## As<sub>2</sub>Ba<sub>2</sub>Hg [Ibam, no. 72]
ML-r²SCAN+rVV10 shifted to the HSE06 gap results
η<sub>max</sub> of an ideal 0.5 μm thick solar cell (direct transitions only): 24.5 %

## In2TeSe5 [P1]
ML-r²SCAN+rVV10 shifted to the HSE06 gap results
η<sub>max</sub> of an ideal 0.5 μm thick solar cell (direct transitions only): 18.2 %

## B<sub>2</sub>CaO<sub>5</sub>Sr [P2<sub>1</sub>/c, no. 14]
ML-r²SCAN shifted to the HSE06 gap results
η<sub>max</sub> of an ideal 0.5 μm thick solar cell (direct transitions only): 0.0 %

## LiVF6 [C2/m]
ML-r²SCAN shifted to the HSE06 gap results
η<sub>max</sub> of an ideal 0.5 μm thick solar cell (direct transitions only): 0.0 %

## Th2CCl3 [C2/m]
ML-r²SCAN+rVV10 shifted to the HSE06 gap results
η<sub>max</sub> of an ideal 0.5 μm thick solar cell (direct transitions only): 19.5 %

## C<sub>14</sub>H<sub>8</sub>Co<sub>4</sub>O<sub>6</sub> [P-1, no. 2]
ML-r²SCAN+rVV10 shifted to the HSE06 gap results
η<sub>max</sub> of an ideal 0.5 μm thick solar cell (direct transitions only): 3.1 %

## BLaSe<sub>3</sub> [P1, no. 1]
ML-r²SCAN shifted to the HSE06 gap results
η<sub>max</sub> of an ideal 0.5 μm thick solar cell (direct transitions only): 11.4 %

## Ba2Ge(BO3)2 [C2/m]
ML-r²SCAN+U shifted to the HSE06 gap results
η<sub>max</sub> of an ideal 0.5 μm thick solar cell (direct transitions only): 0.0 %

## Na<sub>3</sub>NbS<sub>2</sub>Se<sub>2</sub> [Fmm2, no. 42]
ML-r²SCAN+rVV10 shifted to the HSE06 gap results
η<sub>max</sub> of an ideal 0.5 μm thick solar cell (direct transitions only): 8.5 %

## O<sub>4</sub>PY [I4<sub>1</sub>/amd, no. 141]
ML-r²SCAN shifted to the HSE06 gap results
η<sub>max</sub> of an ideal 0.5 μm thick solar cell (direct transitions only): 0.0 %

## RbAsIF3 [P-1]
ML-r²SCAN shifted to the HSE06 gap results
η<sub>max</sub> of an ideal 0.5 μm thick solar cell (direct transitions only): 0.0 %

## AgO<sub>6</sub>Sr<sub>2</sub>Ta [P2<sub>1</sub>/m, no. 11]
ML-r²SCAN shifted to the HSE06 gap results
η<sub>max</sub> of an ideal 0.5 μm thick solar cell (direct transitions only): 22.4 %

## BiHfIr [F-43m, no. 216]
ML-r²SCAN shifted to the HSE06 gap results
η<sub>max</sub> of an ideal 0.5 μm thick solar cell (direct transitions only): 21.5 %

## CrFe<sub>2</sub>Ga<sub>2</sub>O<sub>10</sub>V [I-4m2, no. 119]
ML-r²SCAN+U shifted to the HSE06 gap results
η<sub>max</sub> of an ideal 0.5 μm thick solar cell (direct transitions only): 4.3 %

## ordered Cd<sub>0.5</sub>Zn<sub>0.5</sub>Te<sub>0.5</sub>S<sub>0.5</sub> [P3m1, no. 156]
ML-r²SCAN+rVV10 shifted to the HSE06 gap results
η<sub>max</sub> of an ideal 0.5 μm thick solar cell (direct transitions only): 21.6 %

## As<sub>2</sub>Br<sub>12</sub>CdFeK<sub>4</sub> [Fm-3m, no. 225]
ML-r²SCAN+rVV10 shifted to the HSE06 gap results
η<sub>max</sub> of an ideal 0.5 μm thick solar cell (direct transitions only): 7.6 %

## BiCl<sub>6</sub>In [C2, no. 5]
ML-r²SCAN+rVV10 shifted to the HSE06 gap results
η<sub>max</sub> of an ideal 0.5 μm thick solar cell (direct transitions only): 0.0 %

## Ge<sub>11</sub>H<sub>21</sub>MoO<sub>2</sub> [P-1, no. 2]
ML-r²SCAN+rVV10 shifted to the HSE06 gap results
η<sub>max</sub> of an ideal 0.5 μm thick solar cell (direct transitions only): 14.9 %

## CoV3O9 [C2/c]
ML-r²SCAN+U shifted to the HSE06 gap results
η<sub>max</sub> of an ideal 0.5 μm thick solar cell (direct transitions only): 2.7 %

## InNb(PO4)2 [P21/m]
ML-r²SCAN+U shifted to the HSE06 gap results
η<sub>max</sub> of an ideal 0.5 μm thick solar cell (direct transitions only): 10.4 %

## Cs<sub>2</sub>F<sub>6</sub>InTl [Fm-3m, no. 225]
ML-r²SCAN shifted to the HSE06 gap results
η<sub>max</sub> of an ideal 0.5 μm thick solar cell (direct transitions only): 0.0 %

## Mg<sub>2</sub>O<sub>2</sub>SeSr<sub>2</sub>Te [P3m1, no. 156]
ML-r²SCAN shifted to the HSE06 gap results
η<sub>max</sub> of an ideal 0.5 μm thick solar cell (direct transitions only): 1.8 %

## Ge<sub>3</sub>N<sub>2</sub>O<sub>3</sub> [Cmc2<sub>1</sub>, no. 36]
ML-r²SCAN shifted to the HSE06 gap results
η<sub>max</sub> of an ideal 0.5 μm thick solar cell (direct transitions only): 0.0 %

## Cl<sub>6</sub>NaPdRb [P312, no. 149]
ML-r²SCAN shifted to the HSE06 gap results
η<sub>max</sub> of an ideal 0.5 μm thick solar cell (direct transitions only): 5.4 %